Machine-learning estimates, not calculations

Formula & Symmetry & Case & Theory & Result \\
\hline
zinc-blende SiGe & F-43m & Al substituting for Si next to As replacing a Ge atom, an ordered alloy & estimated HSE06 & pair binding energy (Al_Si(-1) + As_Ge(+1) → Al_Si–As_Ge(0)) 0.66 eV \\
silicon & - & complex of the Cl-on-Si substitution and the Co_i defect at nearest-neighbour separation & ML-predicted HSE06 & binding energy with the Fermi level at mid-gap 0.59 eV \\